# ML estimates for real and hypothetical materials (not calculations)

Task: estimate the ML-r²SCAN result for Ni2Rb (Pnma).
Answer: d ln μ/d ln V of the magnetic moment μ 0.69

Task: estimate the ML-r²SCAN+rVV10 result for rhombohedral Ni3O4 (R-3m, rhombohedral).
Answer: F_vib(600 K) -22 meV/atom

Q: What does ML-r²SCAN give for cubic InMo4Ta (F-43m, cubic)?
A: The solar absorptivity of the opaque material is 37.4 %.

Q: What does ML-r²SCAN shifted to the HSE06 gap give for orthorhombic GeTbCuSe3 (Pnma, orthorhombic) (remark: 4f levels left out)?
A: The estimated blueshift of the absorption onset from the bandgap is 0.249 eV.

Task: estimate the ML-r²SCAN+U result for triclinic NiBi3O6 (P-1, triclinic).
Answer: hole DOS mass mdh 4.6 m0

Q: What does ML-HSE06 give for monoclinic Ba7B4Se13 (C2/c, monoclinic)?
A: The estimated direct gap Eg^dir is 2.91 eV.

Q: What does ML-r²SCAN with HSE06's shift give for amorphous Si49N37H14 at 2.310 g/cm³ (remark: a learned potential made the glass; this method failed a lab check)?
A: The refractive index n at λ = 633 nm is 2.531.

Task: estimate the ML-r²SCAN result for rhombohedral Ga2Al8La4S9 (R-3m, rhombohedral).
Answer: solar absorptivity of the opaque material 58.7 %

Task: estimate the ML-r²SCAN+rVV10 and r²SCAN result for monoclinic HfSc2S5 (C2/m, monoclinic).
Answer: hole Fröhlich parameter αh 1.36

Q: What does ML-r²SCAN give for tetragonal NbYGe (I4/mmm, tetragonal)?
A: The largest phonon frequency in the Brillouin zone is 246 1/cm.

Q: What does ML-r²SCAN give for orthorhombic ScAgSrS3 (Pnma, orthorhombic)?
A: The effective mass of electrons along the crystallographic c axis is 1.98 m0.

Task: estimate the ML-r²SCAN+U shifted to the HSE06 gap result for monoclinic MnCuIn2O6 (C2, monoclinic).
Answer: ideal solar cell efficiency for a 0.5 μm thick absorber with direct absorption only 7.3 %

Task: estimate the ML-r²SCAN result for BaSnAs (P4/nmm).
Answer: density of states at the Fermi level 0.360 per eV per atom

Task: estimate the ML-r²SCAN result for monoclinic Si16C15N (Pm, monoclinic) (at 300 kelvin).
Answer: upper cut-off frequency enclosing 50% of the integrated spectral thermal conductivity κ(ω) 141 1/cm

Task: estimate the ML-r²SCAN+U result for monoclinic Fe2VAs3O12 (C2/c, monoclinic).
Answer: highest Γ-point LO phonon wavenumber 977 1/cm

Q: What does ML-r²SCAN+rVV10 give for Ba3Ca9Mg4Sn12 (P3)?
A: The resistivity × MFP, worst axis is 335 ×10⁻¹⁶ Ω m².